| Formula | Symmetry | Case | Method | Remark | Result |
|---|---|---|---|---|---|
| InSbS4 | No. 74 | - | ML-DFT-HSE06 | - | predicted band gap 1.03 eV |
| Al4Sb2Te2Se | No. 9 | neutral selenium vacancy, Se-rich | ML-r2SCAN+rVV10 | - | formation energy 3.60 eV |
| HfSi (hafnium monosilicide) | No. 63 | silicon diffusion via vacancies, path: the easiest | ML-r2SCAN on a learned potential's paths | - | migration barrier 0.74 eV |
| As2O5 (arsenic pentoxide) | No. 52 | - | ML-DFT-r2SCAN | without LO-TO splitting | highest zone-center phonon 987 cm-1 |
| intermetallic Mg2Ni2Sn | No. 71 | - | ML-DFT-r2SCAN | - | plasma frequency 5.50 eV |
| Mg5Se3S2 | No. 12 | - | ML-DFT-r2SCAN | - | electronic permittivity by r2SCAN 5.50 |
| MoSe2 | P63/mmc | Ge on Mo's site | ML-r2SCAN+rVV10 with HSE06 band edges | further charges may be stable | transition level above valence band (0/-1) 0.53 eV |
| cesium bismuth vanadium oxide CsBi2VO6 | No. 5 | - | ML-r2SCAN+rVV10 | - | bulk modulus 30.6 GPa |